Estimates, from a fitted model

For each compound: ML-estimated bandgap [eV]; ML-estimated melting point T_m [kelvin]; ML-estimated formation energy [eV/atom]; ML-estimated Debye temperature θ_D [kelvins]
PbTa2P2O11 = 3.80 1615 -2.64 380
V0.048La0.912FeO3 = 2.16 1993 -2.83 465
TeI3.76Br0.24 = 1.36 499 -0.12 103
CdAl0.02In0.98SbTe = 0.72 986 -0.30 177
Cs3Sm(AsS4)2 = 2.35 986 -1.11 164
Cd0.17Hg0.83Se (I-4m2) = 0.46 1047 -0.30 151
Cs3Bi0.61Sb1.39Br9 = 2.41 937 -1.31 127
Y4Te3N2 = 1.47 1946 -1.77 244